Values estimated by a neural network for real and hypothetical materials (not simulated directly):

With ML-HSEsol, we obtain for Ba2MgSb2 (Cmc21, orthorhombic) an εs of 15.3.
Calculations on the (010) surface of MgTa6Mo5 (Cmmm) with an ML model of the study of adsorption in HSE06+D4 (starting from r²SCAN's structures) yield a CO adsorption energy (HSE06+D4) of -3.06 eV.